Estimates, from a fitted model

Thanks — so V3CrSb6 has an ML-estimated melting point T_m of 1146 kelvin, right?

Tm26Co8Ga9 features an ML-estimated melting temperature T_m of 1300 kelvin.

In addition, the ML-estimated melting temperature T_m of YbAg3 is 1054 K.

The ML-estimated melting temperature T_m of MoS3 lies near 1200 K.

RbHf3I9 is described by an ML-estimated fusion temperature of 940 kelvin.